Provenance: each value below was estimated by a machine-learned model emulating the named method, and none was calculated or measured. Some random noise has been added.

For the pair binding energy (positive means attraction) for neutral pair from neutral constituents of Mg on Si's site next to Zr on Si's site in diamond cubic Si (Fd-3m), surrogate HSE06 yields 2.0 eV.
The surrogate r2SCAN dopant segregation energy (best interface site relative to the semiconductor interior, negative if the interface is preferred) for the TaSi<sub>2</sub>/SiGe(110) interface with an extra tungsten atom between lattice sites (remark: an idealized interface) is -3.3 eV.
Density functional theory with surrogate HSE06 puts the binding energy Eb (neutral defects, positive = bound) for the Hf-Cd pair (Hfᵢ–Cd_Ge) in Ge at 1.95 eV.
Modelling a defect pair of a vanadium-on-Si substitution and a Co-on-Si substitution in zinc-blende SiGe (F-43m, an ordered alloy) with surrogate HSE06, one finds that the pairing energy for neutral defects (positive means attraction) is 1.6 eV.
Our surrogate r2SCAN estimate of the relaxed separation work (lower of the values for leaving the impurity on the film or on the substrate) for Sn(100)/ZnO(10-10) (wurtzite structure) with 3.4e14 atoms/cm² of fluorine between film and substrate (remark: not checked against measurements) is 0.7 J/m².
For zinc at an interstitial site attached to a monovacancy with two Mg substituted in its first shell in diamond-cubic germanium (Fd-3m), the attachment energy (one extra neutral interstitial joining a neutral cluster, positive if bound) expected from surrogate HSE06 is 2.4 eV.
With surrogate HSE06, the Eb (neutral defects, positive if bound) for the Hf-S pair (Hf_W–S_Se) in 2H-tungsten(IV) selenide (P6₃/mmc) is about 0.20 eV.
The table lists the surrogate r2SCAN+rVV10 relaxed work of adhesion for CoAl(110) in contact with ZrSi(111) (FeB structure) across an interface containing boron at 1/2 monolayer coverage (remark: this method has passed no lab check, and failed one on pairs that react) as 4.0 J/m².
